# Predictions of a model fitted to DFT (not first-principles results)

We ran ML-r2SCAN+U shifted to the HSE06 gap on NaLuCo2F8 (Cmmm) and found that its Abbe coefficient is 79. When ScBeTlSe$_{3}$ (#63) is calculated with ML-r2SCAN shifted to the HSE06 gap, the Abbe coefficient is 8.6. We ran ML-r2SCAN shifted to the HSE06 gap on CdCaNa$_{2}$F$_{6}$ (#14) and found that its Abbe coefficient is 86. When C32F40N2O4 (P1) is calculated with ML-r2SCAN+rVV10 shifted to the HSE06 gap, the Abbe coefficient is 22.4. We ran ML-r2SCAN+U+rVV10 shifted to the HSE06 gap on MnKCsBr$_{4}$ (#11) and found that its Abbe coefficient is 33.0. When Au$_{7}$H$_{12}$ClNO$_{6}$ (#2) is calculated with ML-r2SCAN+rVV10 shifted to the HSE06 gap, the Abbe coefficient is 8.2. When C$_{8}$H$_{20}$N$_{2}$O$_{10}$ (#14) is calculated with ML-r2SCAN+rVV10 shifted to the HSE06 gap, the Abbe coefficient is 61.3. When Ge$_{8}$H$_{8}$N$_{4}$O$_{2}$S (#9) is calculated with ML-r2SCAN+rVV10 shifted to the HSE06 gap, the Abbe coefficient is 16.4.